Rough figures, taken from calculations and perturbed at random.

This section concerns Ag on Zn's site next to Ga on Zn's site in wurtzite ZnO (P63mc), whose pair binding energy for Fermi energy at the conduction band edge (isolated defects minus complex) in approximate HSE is about 0.95 eV.
The short answer is that the approximate r²SCAN (VASP, on a learned potential's structure, mesh ang: 32) segregation energy per point defect for a Σ5(310) CSL boundary in Cu decorated with P at interstice no. 1 is about -0.31 eV.
Approximate r²SCAN unrelaxed W_sep for largely disordered Ca3Y on amorphous Al2O3 with 4.5 O/nm² between them (remark: a learned potential made the glass): 2.92 J/m2.
The table lists the approximate r²SCAN (VASP, relaxed, spin orbit: False) E_seg relative to the bulk for the Sb_Si defect coordinated to 1 Ge and 3 Si at site 1 in plane 4 of Si0.5Ge0.5/a-Ti0.50(Si,Ge)0.50 junction sample 2 as -0.23 eV.
Note on Co(100) [Fm-3m] on a ScF3(100) [Pm-3m] substrate (remark: this method failed a lab check: a barrier's change between two metals on one substrate): barrier height ΦBn with approximate r²SCAN+rVV10 with HSE06 band edges is 1.1 eV.
Modelling Sr on Hf's site next to Ti on Hf's site in HfZrO4 (Pc, an ordered alloy) with approximate HSE, one finds that the (-4/-3) level relative to the valence band maximum is 4.57 eV.
For reference, the approximate HSE bulk-to-interface segregation energy ΔE_seg (In0.5Ga0.5P bulk reference) for Cu_i at the In0.5Al0.5P/In0.5Ga0.5P(001) heterointerface (impurity sheet density 1.55×10¹⁴ cm⁻²) is about -0.05 eV.
In the case of Ga migration by the interstitial mechanism in SiO2 (P3221, α-quartz, charge +1), the E_mig along [0 0 1] from approximate r²SCAN is 0.0 eV.
The approximate HSE number for the pair binding energy for Fermi energy at mid-gap (isolated defects minus complex) of the Zn_Sn–Zn_Sn complex in tetragonal rutile SnO2 (remark: the host may rearrange around Zn_Sn–Zn_Sn(-1)) is 1.3 eV.
Note that the approximate r²SCAN bulk-to-interface segregation energy ΔE_seg (Al0.5Ga0.5As bulk reference) for H_i at the Al0.5Ga0.5As/GaAs(001) heterointerface (impurity sheet density 1.56×10¹⁴ cm⁻²) is 0.0 eV.
The entry for a bilayer with SnSb2Te4 on top of InSe records the approximate r²SCAN+rVV10 with HSE06 band edges conduction band offset ΔEc (positive if lower in the bottom layer) as about -0.23 eV.
